Surrogate-model predictions

{"formula": "Co2FeSi(100)/cubic La(100) interface", "xc": "surrogate r2SCAN+rVV10", "work of separation [J/m²]": 3.72}
{"formula": "Cu3Al(001)/ScPd3(110) interface", "xc": "surrogate r2SCAN+rVV10", "work of separation [J/m²]": 3.34}
{"formula": "Ba(110) deposited on RhSi(110) (FeSi type)", "xc": "surrogate r2SCAN+rVV10", "remark": "this method has passed no lab check, and failed one on pairs that react", "work of separation [J/m²]": 2.07}
{"formula": "KSmS2(10-14)/cubic CdS(100) interface", "xc": "surrogate r2SCAN+rVV10", "work of separation [J/m²]": 0.75}
{"formula": "Zn(0001) on C(111) (diamond structure)", "xc": "surrogate r2SCAN+rVV10", "remark": "this method failed its lab check", "work of separation [J/m²]": 0.67}
{"formula": "Th(111)/W5Si3(110) interface", "xc": "surrogate r2SCAN+rVV10", "work of separation [J/m²]": 3.49}
{"formula": "Gd2BiO2(103)/WC(10-10) interface", "xc": "surrogate r2SCAN+rVV10", "work of separation [J/m²]": 1.77}
{"formula": "Ba(110) deposited on K-ended KMgF3(001) (cubic perovskite type)", "xc": "surrogate r2SCAN+rVV10", "remark": "this method failed a lab check: a work of adhesion's change between two substrates", "work of separation [J/m²]": 0.25}